- MoCaO3 in Pnma, substitutional Ce on the Ca site: ML-HSE06 (remark: further charges may be stable) E(+/0) - E_VBM 1.74 eV
- (101)-oriented SnAgAsS4 surface in Imma: ML-r2SCAN surface energy per unit area 0.22 J/m^2
- junction between GaP1−xSbx (x = 0.0625) and InxAl1−xP (x = 0.5625), pseudomorphic on GaAs(110): ML-HSE06 + spin-orbit coupling (remark: this method failed a lab check) valence band offset of GaP0.9375Sb0.0625 with respect to In0.5625Al0.4375P 0.48 eV
- junction between GaAs1−xPx (x = 0.3125) and In0.5Al0.0625Ga0.4375As0.1875P0.8125, pseudomorphic on GaAs(110): ML-HSE06 + spin-orbit coupling (remark: this method failed a lab check) valence band offset of GaAs0.6875P0.3125 with respect to In0.5Al0.0625Ga0.4375As0.1875P0.8125 0.23 eV
- RuZr3 in P4/mmm: ML-r2SCAN orientation-averaged linear expansion coefficient α(300 K) 7.3 ppm/°C
- Mg(0001)–ML Bi2Se3 interface: ML-r2SCAN+rVV10 unrelaxed separation energy per unit area 2.07 J/m^2
- La5Ru2In in P3m1: ML-r2SCAN ΔE_f -0.34 eV atom⁻¹
- Sr3LaDy6Si8 in P21/c: ML-r2SCAN ρ(300 K) 191 μΩ-cm